Compound	Symmetry	Theory	Result
CaGa2S4	I-4	ML-r2SCAN	electronic permittivity by r2SCAN 4.83
Na4MoO5	P-1, no. 2	ML-r2SCAN	electronic permittivity 3.28